Surrogate-model predictions for possibly hypothetical materials

[ML-r2SCAN with HSE06 band edges] IrSn/Ga2AsSb(110) contact (remark: this method failed a lab check): electron barrier = 0.20 eV
[ML-r2SCAN with HSE06 band edges] HfN on 4H-SiC(000-1) (remark: this method failed a lab check): electron barrier = 0.98 eV
[ML-r2SCAN with HSE06 band edges] TiP/diamond(110) contact (remark: this method failed a lab check): electron barrier = 4.32 eV
[ML-r2SCAN with HSE06 band edges] VAu2/GaAs(110) contact (remark: this method failed a lab check): electron barrier = 0.74 eV
[ML-r2SCAN with HSE06 band edges] HfZn2/c-BN(001) contact (remark: this method failed a lab check): electron barrier = 3.10 eV
[ML-r2SCAN with HSE06 band edges] ZrIr3 on H-terminated diamond(001) (remark: this method failed a lab check): electron barrier = 4.40 eV
[ML-r2SCAN with HSE06 band edges] AuCu/Ga2AsP(001) contact (remark: this method failed a lab check): electron barrier = 1.20 eV
[ML-r2SCAN with HSE06 band edges] WB on ZnO(0001) (remark: this method failed a lab check): electron barrier = -0.25 eV
[ML-r2SCAN with HSE06 band edges] FeB4 on diamond(110) (remark: this method failed a lab check): electron barrier = 4.50 eV
[ML-r2SCAN with HSE06 band edges] Hf2Au on 6H-SiC(000-1) (remark: this method failed a lab check): electron barrier = 0.80 eV
[ML-r2SCAN with HSE06 band edges] Er2Pt/InP(110) contact (remark: this method failed a lab check; 4f levels left out): electron barrier = 0.16 eV
[ML-r2SCAN with HSE06 band edges] Pt/O-terminated diamond(100) contact (remark: this method failed a lab check): electron barrier = 2.30 eV